Surrogate-model predictions

compound	symmetry	system	functional	remark	result
zinc-blende GaAs	No. 216	K-on-Ga substitution next to an interstitial Mn atom	ML-DFT-HSE06	shallow levels aren't counted	transition level above valence band (+1/0) 0.17 eV
alpha-Al2O3	-	Ge-on-Al substitution next to a Sn-on-Al substitution	estimated DFT-HSE06	shallow levels aren't counted	transition level above valence band (-2/-4) 7.93 eV
HfSiO4	No. 141	Y-on-Hf substitution next to an interstitial Cu atom	ML-estimated DFT-HSE06	-	binding energy (positive if they attract) (Fermi level at the valence band's top) 1.13 eV
α-quartz GeO2	No. 152	Al_i migration, -1 charge state	ML-predicted DFT-r2SCAN	-	migration barrier 1.74 eV
2H-AlN	-	Lu-on-Al substitution next to interstitial N	surrogate DFT-HSE06	-	binding energy (positive if they attract) (between neutral defects) 0.54 eV
quartz (SiO2)	No. 154	C-on-Si substitution next to an interstitial Fe atom	estimated DFT-HSE06	-	binding energy (positive if they attract) (between neutral defects) 0.87 eV
3C-SiC	F-43m	Sb on C's site next to vanadium (V, which isn't a vacancy) on Si's site	ML-predicted DFT-HSE06	shallow levels aren't counted	transition level above valence band (+2/+1) 0.73 eV
wurtzite GaN	-	Li-on-Ga substitution next to an interstitial Cu atom	ML-DFT-HSE06	shallow levels aren't counted	transition level above valence band (0/-1) 1.78 eV
zinc-blende BAs	No. 216	Mn_i migration, +1 charge state	ML-DFT-r2SCAN	-	migration barrier 1.97 eV
C-type Y2O3	-	N-on-O substitution next to a Ta-on-Y substitution	ML-estimated DFT-HSE06	-	binding energy (positive if they attract) (N_O(+4) + Ta_Y(+2) → N_O–Ta_Y(+6)) -1.61 eV
zinc-blende AlAs	-	Zn-on-Al substitution next to an As-site vacancy	ML-DFT-HSE06	shallow levels aren't counted	transition level above valence band (+2/0) 0.6 eV
2H-MoS2	No. 194	Se-on-S substitution next to a Si-on-Mo substitution	ML-estimated DFT-HSE06	shallow levels aren't counted	transition level below conduction band (0/-1) 1.12 eV
cubic GaP	-	Ge-on-Ga substitution next to a Zr-on-Ga substitution	ML-estimated DFT-HSE06	-	binding energy (positive if they attract) (Ge_Ga(+1) + Zr_Ga(+1) → Ge_Ga–Zr_Ga(+2)) -0.28 eV
orthorhombic YF3	No. 62	B_i migration, +3 charge state	surrogate DFT-r2SCAN	-	migration barrier 1.23 eV
fcc Ir	No. 225	vacancy-mediated K diffusion on the Ir sublattice	ML-estimated DFT-r2SCAN	-	migration barrier 2.74 eV
monoclinic HfO2	-	O-site vacancy next to an interstitial Cr atom	surrogate DFT-HSE06	shallow levels aren't counted	transition level above valence band (-1/-2) 5.18 eV
baddeleyite (ZrO2)	-	Y-on-Zr substitution next to an interstitial Mn atom	ML-DFT-HSE06	-	binding energy (positive if they attract) (Y_Zr(-1) + Mn_i(0) → Y_Zr–Mn_i(-1)) 0.17 eV
diamond-cubic Si	No. 227	As_i migration, +3 charge state	ML-estimated DFT-HSE06	-	migration barrier 1.4 eV
ZnTe	F-43m	Lu migration by the interstitial mechanism, zinc-blende, charge +1	estimated DFT-r2SCAN	-	migration barrier 1.21 eV
β-Ga2O3	C2/m	N on O's site next to Te on O's site	estimated DFT-HSE06	shallow levels aren't counted	transition level above valence band (+2/+1) 1.5 eV
tetragonal SnO	No. 129	vacancy-mediated I diffusion on the O sublattice, +1 charge state	estimated DFT-r2SCAN	-	migration barrier 2.25 eV
Ge	Fd-3m	Cr migration by the interstitial mechanism, diamond-cubic, charge +2	surrogate DFT-r2SCAN	-	migration barrier 0.58 eV
ZrSiO4	I41/amd	Sr migration by the interstitial mechanism, zircon-type, charge +2	estimated DFT-HSE06	-	migration barrier 0.55 eV
fluorite-type CaF2	No. 225	S_i migration, +2 charge state	surrogate DFT-HSE06	-	migration barrier 1.5 eV
tungstenite (WS2)	No. 194	Cl-on-S substitution next to an interstitial Ni atom	ML-estimated DFT-HSE06	-	binding energy (positive if they attract) (Cl_S(0) + Ni_i(0) → Cl_S–Ni_i(0)) 0.08 eV
zinc-blende SiGe	-	P-on-Si substitution next to an interstitial Cu atom, modeled as an ordered alloy	ML-estimated DFT-HSE06	-	binding energy (positive if they attract) (P_Si(+1) + Cu_i(+1) → P_Si–Cu_i(+2)) -0.28 eV
hexagonal La2O3	No. 164	As_i migration, +5 charge state	ML-estimated DFT-r2SCAN	-	migration barrier 2.12 eV
CuAu-type InGaAs2	-	N-on-As substitution next to a Ga-site vacancy, modeled as an ordered alloy	estimated DFT-HSE06	-	binding energy (positive if they attract) (N_As(0) + v_Ga(-1) → N_As–v_Ga(-1)) 0.33 eV
ceria (CeO2)	Fm-3m	Fe on Ce's site next to Na on Ce's site	surrogate DFT-HSE06	shallow levels aren't counted	transition level below conduction band (+2/+1) 2.95 eV
zinc-blende InP	No. 216	Pd_i migration, +2 charge state	ML-estimated DFT-HSE06	-	migration barrier 0.88 eV
HfZrO4	No. 7	O-site vacancy next to an interstitial Li atom, modeled as an ordered alloy	ML-DFT-HSE06	-	binding energy (positive if they attract) (Fermi level at the conduction band's bottom) 0.98 eV
rutile TiO2	P42/mnm	Al on Ti's site next to In on Ti's site	ML-DFT-HSE06	shallow levels aren't counted	transition level above valence band (0/-2) 0.61 eV